Estimated by a model fitted to DFT

Within ML-predicted r2SCAN+rVV10, Ru₅Si₃(100) on CaO₂H₂(0001) (remark: this method failed a lab check: work of separation) is found to have an interfacial work of separation of 0.7 J m⁻².